Machine-learning estimates for possibly hypothetical materials:

Within ML-r2SCAN+rVV10, monoclinic GaAgTeSe (space group Cc) is found to have a zero point energy of 23.7 meV/atom.